Estimates for ideal, clean interfaces

* Pcca BiGaO3(100) on Pnma Sr2Si(100): ML-r2SCAN+rVV10 work per unit area to separate the interface into two free surfaces 1.59 J/m2
* hexagonal TaB2 (10-12)/cubic VN (100): ML-r2SCAN+rVV10 work per unit area to separate the interface into two free surfaces 2.49 J/m2
* Pm-3m ScAl3(100) on P-4m2 InGaP2(001) [zincblende (100)]: ML-r2SCAN+rVV10 (remark: this method failed a lab check: work of separation) work per unit area to separate the interface into two free surfaces 1.73 J/m2
* LiYF4 (112) (scheelite structure) covered by Pb (001): ML-r2SCAN+rVV10 (remark: this method failed a lab check: a work of adhesion's change between two substrates) reversible work per unit area to separate the interface into two free surfaces 0.25 J/m2
* tetragonal AlInP2 (112) [zincblende (110)]/fluorite CaF2 (110): ML-r2SCAN+rVV10 work per unit area to separate the interface into two free surfaces 1.07 J/m2
* F-43m SiGe(110) on Pnma CaTiO3(001): ML-r2SCAN+rVV10 work per unit area to separate the interface into two free surfaces 1.78 J/m2
* perovskite Ti3AlC (110)/cubic GaSb (100): ML-r2SCAN+rVV10 (remark: this method failed a lab check: work of separation) work per unit area to separate the interface into two free surfaces 3.26 J/m2
* Td-TaIrTe4 (001)/cubic Ir (110): ML-r2SCAN+rVV10 work per unit area to separate the interface into two free surfaces 1.88 J/m2
* ZrSi2 (001) (C49 structure) covered by Tl (0001): ML-r2SCAN+rVV10 (remark: this method has passed no lab check, and failed one on pairs that react) reversible work per unit area to separate the interface into two free surfaces 1.23 J/m2
* TiSi2 (010) (C49 structure) covered by Pt (111): ML-r2SCAN+rVV10 (remark: this method has passed no lab check, and failed one on pairs that react) reversible work per unit area to separate the interface into two free surfaces 4.88 J/m2
* monoclinic Ba2ZnO3 (001)/cubic ZrOS (100): ML-r2SCAN+rVV10 work per unit area to separate the interface into two free surfaces 1.98 J/m2
* hexagonal VP (10-10)/emplectite BiCuS2 (001): ML-r2SCAN+rVV10 (remark: this method failed a lab check: work of separation) work per unit area to separate the interface into two free surfaces 1.05 J/m2